Machine-learning estimates, not calculations

{"compound": "4H-SiC", "space_group": "P63mc", "system": "arsenic atom occupying a silicon site beside silver in place of one carbon atom", "method": "ML-HSE06", "binding energy of the neutral pair [eV]": 3.02}